K₃YNb₂O₈ in P3̄m1 by ML-r²SCAN+U => electron mass m* in the basal (ab) plane 0.8 mₑ
SBT in I4/mmm by ML-HSEsol, of the electrons alone, at long wavelengths => refractive index n 2.3
P4/mmm MnPt(110) on Pnma CuSbS2(001) by ML-r²SCAN+rVV10 => closest atomic contact across the interface 2.4 Å
Ti₂O₂Zn₃ in Imm2 by ML-r2SCAN => magnetic moment per atom 0.00 μB per atom
BaBe2Te3 in Pm by ML-r²SCAN+rVV10 and PBEsol+U => magnitude of the piezoelectric charge constant under hydrostatic pressure 2.1 pC/N
La6SbP2S3 in P2/m by ML-r²SCAN+rVV10 => 44 component of the elastic stiffness tensor in Voigt notation 67 GPa
AuInS2 in P42/m, at 300 K by ML-r²SCAN+rVV10 => four-phonon share of heat-carrying phonon scattering in per cent 22
LaMg₂CdP₃ in P6₃/mmc, at T = 300 K by ML-r2SCAN => lattice thermal conductivity (kL) 7 W/(m·K)
CoSn₄Bi in C2/c by ML-r2SCAN => degree of spin polarization of the current 19 %
Li2SiO3 in Pna21 by ML-r2SCAN => vibrational contribution to the free energy at 100 K 91 meV/atom
Lu₂Co₃Si in R3̄m by ML-r2SCAN => V/N 15 Å3/atom
Y₆GeBe₂Se₃ in Pmmm by ML-r²SCAN+rVV10 => CIE 1976 lightness 66
Ca2Pt2Hf in C2/c by ML-r2SCAN => vibrational contribution to the free energy at 298 K -47 meV/atom
Zr₄GeTe₅ in C2/m by ML-r²SCAN+rVV10 => lowest bare plasma energy over all polarisations 1.8 eV
Tb(SeO₃)Br in Pnma by ML-r2SCAN => effective electron mass in the c direction 7 mₑ
Ag₃Li₄Te₈ in Imm2 by ML-r²SCAN+rVV10 => largest intraband plasma frequency 5.2 eV
SrCaF₂ in R3̄m by ML-r²SCAN+U => largest intraband plasma frequency 2.0 eV
GdHf₆PaO₁₆ in P1 by ML-HSEsol => energy of the lowest non-ferromagnetic order relative to the ferromagnetic state -1 meV per magnetic atom
TiCo₄In₁₁ in P2/m by ML-r2SCAN => Q_LSP (−ε′/ε″) at 633 nm 0.0
TiCrPdSn in P4mm by ML-r2SCAN => largest intraband plasma frequency 4.0 eV
BiNpF₆ in P312 by ML-r2SCAN => θD 217 K
Zr6RhMn5 in Cmmm by ML-r2SCAN => resistivity × MFP, worst axis 20 ×10⁻¹⁶ Ω m²
Ba3PrRe2O9 in P222 by ML-r2SCAN (remark: 4f moments left out) => magnetic moment per atom 0.00 μB per atom
BaAg₂PtS₄ in P3₁21, Hᵢ defect, optimal growth conditions for forming the defect by ML-r²SCAN with HSE06 band edges (remark: further charges may be stable) => defect formation energy ΔHD,q (q = +1, EF = EV) 0.6 eV
TiTaB₃ in Cmcm by ML-r2SCAN => 12 component of the elastic stiffness tensor in Voigt notation 140 GPa
Ca₃TaAs₃O in Pnma by ML-r²SCAN+rVV10 and r²SCAN => wavenumber ν̃ of the most intense IR line 657 cm⁻¹
Y₆ScCu₃Ag₁₀ in Cmce by ML-r2SCAN => ν 0.35
Rb₂Ag₂HfTe₄ in C222 by ML-r²SCAN+rVV10 => effective electron mass in the c direction 0.6 mₑ
Ba2MnO3F2 in Pnma by ML-r2SCAN => saturation magnetic polarisation Js 0.01 T
Ge₁₀H₉Cl₃OS in P1̄ by ML-r²SCAN+rVV10 shifted to the HSE06 gap => energy at which direct absorption first reaches 1 per micrometre 2.6 eV
ZnBeS2 in I-42d, P on S's site by ML-r²SCAN+rVV10, against HSE06's band edges => depth ΔE of the deepest defect level from the closer of Ec and Ev 1.4 eV
NiAl4B2O10 in P21/c by ML-r²SCAN+U => volume dependence of the magnetic moment, ∂ln m/∂ln V 0.0